## AgBTe2 in #122
ML-HSE06+D3 results
electronic permittivity: 9

## CuCd2RhS4 in #121
ML-DFT-HSE06 results
electronic permittivity: 8

## MnSeO4 in Fd-3m
ML-r2SCAN+U and HSE06 results
electronic permittivity: 3.0

## Ti2Sn4GeBi2S12 in Pnma
ML-DFT-HSE06 results
electronic permittivity: 11

## Mg5(NbO4)3Cl in #176
ML-DFT-HSE06 results
electronic permittivity: 3.1

## Mg6ScCr(BO3)6 in R-3
ML-DFT-HSE06 results
electronic permittivity: 3.0

## LaAl2N3 in #36
ML-DFT-HSE06 results
electronic permittivity: 5.5

## paralstonite BaCa(CO3)2
ML-DFT-r2SCAN results
electronic permittivity: 2.7

## TlClO2 in #152
ML-DFT-r2SCAN results
electronic permittivity: 4.2

## Mg7IrSe3Cl14O9 in P1
ML-HSE06, on the structure from r2SCAN+rVV10 results
electronic permittivity in HSE06: 3.1

## La2ZnS4 in #6
ML-DFT-HSE06 results
electronic permittivity: 6.2

## Ra2SmSbO6 in #225
ML-DFT-HSE06 results
electronic permittivity: 3.9

## Rb4LaSc2BiS8 in #148
ML-DFT-HSE06 results
electronic permittivity: 5.1

## YPO4 in #13
ML-DFT-r2SCAN results
electronic permittivity: 3.2

## Cd8Hg4Te3S9 in #4
ML-DFT-r2SCAN results
electronic permittivity: 7.2

## CuInGa2S4 in #82
ML-r2SCAN and r2SCAN+rVV10 results
electronic permittivity: 7.2